Machine-learning estimates, not calculations

Task: estimate the ML-predicted DFT-HSE06 result for a vacancy of Hf next to interstitial Ni in monoclinic HfO2 (space group P21/c).
Answer: binding energy (positive if they attract) (v_Hf(-3) + Ni_i(+2) → v_Hf–Ni_i(-1)) 4.67 eV

Task: estimate the estimated DFT-HSE06 result for the (Zn_Si–Sb_Si) defect complex in diamond cubic Si.
Answer: binding energy (positive if they attract) (Fermi level at mid-gap) 1.14 eV

Q: What does surrogate DFT-HSE06 give for the (Cr_i–Sc_Al) defect complex in alpha-Al2O3 (space group #167)?
A: The binding energy (positive if they attract) (Sc_Al(-1) + Cr_i(-1) → Sc_Al–Cr_i(-2)) is 1.27 eV.